MgGa6B2F24 in P-1, #2; ML-DFT-r2SCAN; shear modulus G: 29 GPa